Within ML-r2SCAN shifted to the HSE06 gap, Bi₇La₇O₁₀F₂₂ (space group R3m, rhombohedral) is found to have a lowest photon energy with direct absorption coefficient α_dir ≥ 10 μm⁻¹ of 5.3 eV. CeCs₂I₅Br (space group Cm, monoclinic) was studied in ML-r2SCAN+U shifted to the HSE06 gap, where its lowest photon energy with direct absorption coefficient α_dir ≥ 10 μm⁻¹ equals 2.2 eV. Within ML-r2SCAN+U shifted to the HSE06 gap, Fe₂ZnNiBa₂F₁₄ (space group C2/c, monoclinic) is found to have a lowest photon energy with direct absorption coefficient α_dir ≥ 10 μm⁻¹ of 5.8 eV. Within ML-r2SCAN+rVV10 shifted to the HSE06 gap, GeSO (space group P1, triclinic) is found to have a lowest photon energy with direct absorption coefficient α_dir ≥ 10 μm⁻¹ of 4.4 eV. Within ML-r2SCAN shifted to the HSE06 gap, IrKF₅ (space group C2/c, monoclinic) is found to have a lowest photon energy with direct absorption coefficient α_dir ≥ 10 μm⁻¹ of 3.9 eV. C₈H₂₆O₄Pt₂ (space group P1̄, triclinic) was studied in ML-r2SCAN+rVV10 shifted to the HSE06 gap, where its lowest photon energy with direct absorption coefficient α_dir ≥ 10 μm⁻¹ equals 5.3 eV. Within ML-r2SCAN shifted to the HSE06 gap, Pd₃SnTa₄O₁₄ (space group F222, orthorhombic) is found to have a lowest photon energy with direct absorption coefficient α_dir ≥ 10 μm⁻¹ of 2.9 eV. Within ML-r2SCAN shifted to the HSE06 gap+SOC, Pb₇Br₂O₁₂ (space group Pnnm, orthorhombic) is found to have a lowest photon energy with direct absorption coefficient α_dir ≥ 10 μm⁻¹ of 3.7 eV. ZnPO₃F (space group P2₁/c, monoclinic) was studied in ML-r2SCAN+rVV10 shifted to the HSE06 gap, where its lowest photon energy with direct absorption coefficient α_dir ≥ 10 μm⁻¹ equals 8.1 eV. LiNaTeS₃ (space group P2₁/m, monoclinic) was studied in ML-r2SCAN+rVV10 shifted to the HSE06 gap, where its lowest photon energy with direct absorption coefficient α_dir ≥ 10 μm⁻¹ equals 2.3 eV. Within ML-r2SCAN+rVV10 shifted to the HSE06 gap, Cs6Rb2Na3Li9I20 (space group Cc) is found to have a lowest photon energy with direct absorption coefficient α_dir ≥ 10 μm⁻¹ of 5.6 eV. Ag₂Ba₂Te₃ (space group C2/m, monoclinic) was studied in ML-r2SCAN+rVV10 shifted to the HSE06 gap, where its lowest photon energy with direct absorption coefficient α_dir ≥ 10 μm⁻¹ equals 2.6 eV. C₈H₁₄AgNBr₅S (space group P1̄, triclinic) was studied in ML-r2SCAN+rVV10 shifted to the HSE06 gap, where its lowest photon energy with direct absorption coefficient α_dir ≥ 10 μm⁻¹ equals 2.7 eV. Within ML-r2SCAN+rVV10 shifted to the HSE06 gap, RaAs₂ (space group P4₁2₁2, tetragonal) is found to have a lowest photon energy with direct absorption coefficient α_dir ≥ 10 μm⁻¹ of 1.8 eV. SrCuPt2O6 (space group Cmmm) was studied in ML-r2SCAN+U shifted to the HSE06 gap, where its lowest photon energy with direct absorption coefficient α_dir ≥ 10 μm⁻¹ equals 2.8 eV. Ag2HgSiSe2S2 (space group C2) was studied in ML-r2SCAN shifted to the HSE06 gap, where its lowest photon energy with direct absorption coefficient α_dir ≥ 10 μm⁻¹ equals 2.6 eV. Within ML-r2SCAN shifted to the HSE06 gap, ErKP₂S₇ (space group P2₁/c, monoclinic) is found to have a lowest photon energy with direct absorption coefficient α_dir ≥ 10 μm⁻¹ of 4.2 eV. Nd₂H₄S (space group R3̄m, rhombohedral) was studied in ML-r2SCAN shifted to the HSE06 gap, where its lowest photon energy with direct absorption coefficient α_dir ≥ 10 μm⁻¹ equals 3.2 eV. SnBi₂Rb₂O₆ (space group P3̄, trigonal) was studied in ML-r2SCAN+rVV10 shifted to the HSE06 gap, where its lowest photon energy with direct absorption coefficient α_dir ≥ 10 μm⁻¹ equals 4.5 eV. PtLuF6 (space group C2) was studied in ML-r2SCAN shifted to the HSE06 gap, where its lowest photon energy with direct absorption coefficient α_dir ≥ 10 μm⁻¹ equals 4.0 eV. Within ML-r2SCAN+rVV10 shifted to the HSE06 gap, B12H18Cl2N2PdS (space group P-1) is found to have a lowest photon energy with direct absorption coefficient α_dir ≥ 10 μm⁻¹ of 4.3 eV. Within ML-r2SCAN+U shifted to the HSE06 gap, CeNd₂Rb₃O₆ (space group C2/m, monoclinic) is found to have a lowest photon energy with direct absorption coefficient α_dir ≥ 10 μm⁻¹ of 5.9 eV. Within ML-r2SCAN shifted to the HSE06 gap, Ga₆In₄Mn₅Te₁₅Se₂S₃ (space group Pm, monoclinic) is found to have a lowest photon energy with direct absorption coefficient α_dir ≥ 10 μm⁻¹ of 2.6 eV. BeMgSiO₄ (space group Pc, monoclinic) was studied in ML-r2SCAN shifted to the HSE06 gap, where its lowest photon energy with direct absorption coefficient α_dir ≥ 10 μm⁻¹ equals 8.6 eV.